## Ga7ScAs8 [F-43m], Mg on Sc's site, in the growth that favours it most
ML-r2SCAN+rVV10 with HSE06 band edges results
remark: further charges may be stable
defect formation energy at mid-gap: 0.0 eV